Surrogate-model predictions

Q: What does ML-predicted r²SCAN+rVV10 give for Na$_{2}$PtO$_{2}$(011) on Bi$_{2}$O$_{2}$Te(101)?
A: The work of separation is 0.63 J/m².

Task: estimate the ML-predicted r²SCAN+rVV10 result for Cu(111) on BeSe(100) (remark: this method failed a lab check: work of separation).
Answer: work of separation 1.26 J/m²

Task: estimate the ML-predicted r²SCAN+rVV10 result for Rh(111) on YAg(110).
Answer: work of separation 3.9 J/m²

Task: estimate the ML-predicted r²SCAN+rVV10 result for Mo$_{3}$Ga(110) on Nb$_{2}$C(100).
Answer: work of separation 5.05 J/m²

Q: What does ML-predicted r²SCAN+rVV10 give for Fm-3m Al(100) on Pnnm In4Se3(010) (remark: this method failed a lab check: work of separation)?
A: The work of separation is 0.5 J/m².

Task: estimate the ML-predicted r²SCAN+rVV10 result for HfO$_{2}$(001) [Pbca] on TiS$_{3}$(001).
Answer: work of separation 0.27 J/m²

Task: estimate the ML-predicted r²SCAN+rVV10 result for TaB$_{2}$(10$\bar{1}$1) on Ge(110) (remark: this method failed a lab check: work of separation).
Answer: work of separation 1.99 J/m²

Task: estimate the ML-predicted r²SCAN+rVV10 result for NbP(101) on TaAs$_{2}$(20$\bar{1}$).
Answer: work of separation 2.14 J/m²